These calculated values have been blurred a little, so none is exact.

Based on approximate r2SCAN, the segregation energy from bulk Si0.5Ge0.5 for N in place of Ge or Si at the interface of Si0.5Ge0.5 on Si(111) (1.95×10¹⁴ per cm²) (remark: another sort of site lies lower; the alloy is an ordered stand-in) is estimated at -0.3 eV.
Applied to As migration by the vacancy mechanism in SiC (P63mc, 4H, on Si's site, paired with a vacancy of Si, charge +1) (remark: The program warned of excitonic_instability at the lowest form or on the highest hop, so an electronic state may not be the lowest; At the highest saddle the closed shell isn't the lowest electronic state; If the spin changes on the way, to 2 unpaired electrons, the barrier in r2SCAN could be as low as 5.51 eV), approximate r2SCAN gives the upper bound to the energy barrier for migration in three dimensions as about 7.18 eV.
According to approximate HSE06, the pairing energy (positive if bound) for neutral defects for a vacancy of W next to a vacancy of W in 2H-WS2 (P63/mmc) equals 2.77 eV.
Going by approximate PBE0, the E(2-/-) - E_VBM for Hf on Al's site next to interstitial H in alpha-Al2O3 (R-3c) should be 8.7 eV.
The predicted 3D migration barrier for O hopping between interstitial positions in zincblende ZnS (doubly negative), using approximate r2SCAN, is 1.77 eV.
Within approximate r2SCAN+rVV10 with HSE06 band edges, the conduction band step from the bottom layer to the top layer for BiITe/SnSe2 bilayer comes to 0.37 eV.
In this work, the electron barrier height for Ge(001) contacted by NiP (remark: this method failed its lab check) at the approximate r2SCAN with HSE06 band edges level is 0.50 eV.
The short answer is that the approximate r2SCAN metastable E(2+/3+) - E_VBM for the (C_O + Hf_In) complex in bixbyite In2O3 (remark: C_O–Hf_In(+2) has rearranged away from the named sites) is 1.11 eV.
If approximate r2SCAN is used for the Mn–vacancy pair moving on the Ta sublattice in bcc Ta, the resulting E_f^vac is 3.3 eV.
The predicted pairing energy (positive if bound) for C_O^{×} + Cl_O^{•} → (C_O-Cl_O)^{•} for the (C_O + Cl_O) complex in alpha-Al2O3, using approximate HSE06, is 0.71 eV.
We report the approximate r2SCAN segregation energy per defect for a Σ5(210) grain boundary in Cu with S in hole 1, in a 5-fold cell as about -1.3 eV.
Going by approximate r2SCAN (Ansatz, on VASP's structure), the segregation energy E_seg from the bulk for B_Ge in the amorphous layer of the a-Ti0.50(Si,Ge)0.50/Si0.5Ge0.5 contact (sample 3, site 3, neighbors: 5 Ti + 2 Ge) should be about 0.10 eV.
In the case of the (Ca_Zr + Ca_Zr) complex in monoclinic ZrO2, the relative energy of the most stable configuration found at 4.56 Å separation (q = -4, closest pair set to zero) from approximate r2SCAN is -0.1 eV.
The approximate r2SCAN data give the E(0/+) - E_VBM for the (Sn_Ga + Zn_Ga) complex in beta-Ga2O3 as 0.27 eV.
For Ga migration by the vacancy mechanism in TiO2 (I41/amd, anatase, on Ti's site, paired with a vacancy of Ti, charge -5) (remark: The guest and the vacancy have formal charges of one sign, so they may repel, and be kept together only by the definition), approximate r2SCAN gives the upper bound to the energy barrier for migration in three dimensions as about 2.19 eV.
The value we adopt for the approximate r2SCAN work per unit area to separate the interface without relaxation of crystalline MoAlN2 on amorphous Al2O3 with 2 O/nm² between them (remark: a learned potential made the glass) is about 3.45 J/m^2.
